Machine-learning estimates, not calculations

ML-r2SCAN+rVV10 gives a film of palladium silicide (10-10) on NaScO2(0001) (remark: this method failed a lab check: work of separation) a work per unit area to separate the interface into two free surfaces of 0.76 J m-2.

ML-r2SCAN+rVV10 predicts that a film of holmium monosulfide (100) on Zr3Si(100) has a work per unit area to separate the interface into two free surfaces of 2.03 J m-2.

ML-r2SCAN+rVV10 predicts that Pnma CaZrO3(001) on F-43m SiC(110) has a work per unit area to separate the interface into two free surfaces of 2.2 J m-2.

ML-r2SCAN+rVV10 predicts that a film of AuSn4(010) on Ba2PCl(10-14) (remark: this method failed a lab check: work of separation) has a work per unit area to separate the interface into two free surfaces of 0.93 J m-2.

ML-r2SCAN+rVV10 predicts that P4/mmm BaNb7O9(001) on I4/mcm TiSb2(110) has a work per unit area to separate the interface into two free surfaces of 1.03 J m-2.

ML-r2SCAN+rVV10 gives a film of HoHg(110) on yttrium hexaboride (110) a work per unit area to separate the interface into two free surfaces of 2.64 J m-2.

ML-r2SCAN+rVV10 gives I-4 ZnIn2Se4(100) on Pmc21 InGaN2(100) [wurtzite (11-20)] a work per unit area to separate the interface into two free surfaces of 0.63 J m-2.

ML-r2SCAN+rVV10 gives a film of potassium hexachloroplatinate (110) on sodium yttrium sulfide (0001) a work per unit area to separate the interface into two free surfaces of 0.35 J m-2.

ML-r2SCAN+rVV10 predicts that a film of Sm2O2Te(101) on bismuth oxyselenide (101) has a work per unit area to separate the interface into two free surfaces of 1.5 J m-2.

ML-r2SCAN+rVV10 predicts that a film of AlTi4N3(0001) on CuAu(110) has a work per unit area to separate the interface into two free surfaces of 4.42 J m-2.

ML-r2SCAN+rVV10 predicts that Cmc21 Cs2Se3(010) on Fd-3m Ge(100) has a work per unit area to separate the interface into two free surfaces of 0.71 J m-2.

ML-r2SCAN+rVV10 predicts that a film of dimolybdenum carbide (010) on actinium(111) has a work per unit area to separate the interface into two free surfaces of 3.37 J m-2.

ML-r2SCAN+rVV10 predicts that a film of iron(110) on NbRu(110) has a work per unit area to separate the interface into two free surfaces of 4.94 J m-2.

ML-r2SCAN+rVV10 predicts that a film of thorium tetrachloride (101) on potassium telluride (110) has a work per unit area to separate the interface into two free surfaces of 0.39 J m-2.

ML-r2SCAN+rVV10 predicts that a film of FeNi3(100) on YCo5(0001) has a work per unit area to separate the interface into two free surfaces of 4.3 J m-2.

ML-r2SCAN+rVV10 predicts that P4/mmm MnPt(001) on P-4m2 AlInAs2(001) [zincblende (100)] (remark: this method failed a lab check: work of separation) has a work per unit area to separate the interface into two free surfaces of 2.01 J m-2.

ML-r2SCAN+rVV10 predicts that a film of Gd3BiO3(100) on barium stannate (100) has a work per unit area to separate the interface into two free surfaces of 2.03 J m-2.

ML-r2SCAN+rVV10 gives a film of Mn2Au(103) on Ca4Sb2O(001) (remark: this method failed a lab check: work of separation) a work per unit area to separate the interface into two free surfaces of 1.03 J m-2.

ML-r2SCAN+rVV10 predicts that a film of Pt2Ge(10-10) on indium(110) has a work per unit area to separate the interface into two free surfaces of 2.35 J m-2.

ML-r2SCAN+rVV10 gives I4/mmm Pa(101) on Cmcm HfGe2(001) a work per unit area to separate the interface into two free surfaces of 3.28 J m-2.

ML-r2SCAN+rVV10 predicts that P42/n Nb3Si(100) on P63/mmc Ru(10-10) has a work per unit area to separate the interface into two free surfaces of 4.93 J m-2.

ML-r2SCAN+rVV10 gives a film of tantalum nitride (10-11) (P-62m) on lanthanum ferrite (100) (remark: this method failed a lab check: work of separation) a work per unit area to separate the interface into two free surfaces of 2.45 J m-2.

ML-r2SCAN+rVV10 predicts that a film of cubic cadmium selenide (110) on silver phosphate (110) has a work per unit area to separate the interface into two free surfaces of 0.79 J m-2.

ML-r2SCAN+rVV10 predicts that a film of iron monosilicide (110) on rubidium calcium fluoride (110) has a work per unit area to separate the interface into two free surfaces of 0.85 J m-2.